Estimates, from a fitted model

Columns: ML-estimated volume per atom V₀ [Å³]; ML-estimated highest optical mode frequency [cm⁻¹]; ML-estimated volume modulus [GPa]; ML-estimated thermal conductivity k [W/(m K)]
KH$_{2}$Yb$_{3}$BrO$_{3}$ = 16.19, 1148, 51, 2.04
Pm-3m Pr$_{3}$InC = 26.7, 280, 66, 2.02
C5H8Br3InTa = 14.94, 3030, 12, 1.44
I4/m Rh$_{4}$Pd = 13.95, 226, 250, 105
Fe$_{4}$V$_{13}$S$_{4}$O$_{12}$ = 11.33, 557, 140, 4.59
TaAg = 17.40, 176, 160, 41.5
ZrGeCo = 15.46, 300, 160, 7.1
Na$_{2}$Si$_{2}$Rh = 19.35, 494, 53, 12.5
MnZn$_{12}$ = 14.82, 232, 80, 35.6
NaCsSiB$_{3}$HO$_{8}$ = 12.56, 2113, 39, 1.39
Ga$_{2}$CrF$_{5}$ = 14.73, 594, 30, 1.88
KTe$_{2}$Br$_{5}$ = 34.1, 201, 14, 0.62
SbAu$_{4}$S$_{4}$F$_{3}$ = 20.2, 460, 30, 1.04
LaCuP$_{2}$S$_{6}$ = 21.7, 586, 40, 1.27
NdB$_{5}$BrSe$_{11}$ = 24.1, 816, 24, 1.39
C2H7O5PS = 9.61, 3232, 17, 1.12